## rhombohedral O21 Pu6 Sr7 (R-3, No. 148), (Pu_Sr + Sr_Pu) defect complex, charge: 0
ML-r2SCAN meta-GGA results
E_f (close antisite pair): 1.32 eV

## orthorhombic O5 Ra2 W1 (Pnma, No. 62), (Ra_W + W_Ra) defect complex, charge: 0
ML-r2SCAN meta-GGA results
E_f (close antisite pair): 6.45 eV

## orthorhombic Ge1 Hf1 Nb1 O16 Sm1 Zr4 (P2221, No. 17), (Zr_Ge + Ge_Zr) defect complex, charge: 0
ML-r2SCAN meta-GGA results
E_f (close antisite pair): 0.89 eV

## InMg2Br5 (I4/mcm), In and Mg on each other's sites, charge: 0
ML-r2SCAN+rVV10 results
E_f (close antisite pair): 0.68 eV